| Compound | Symmetry | Method | Result |
|---|---|---|---|
| LaGa6Sn2(112) | P4/mmm | ML-RPBE | RPBE ΔE_ads(*H) 0.26 eV |
| BaSrMg2InSi3(11-20) | R3m | ML-DFT (r2SCAN) | E_ads(H) from r2SCAN -0.57 eV |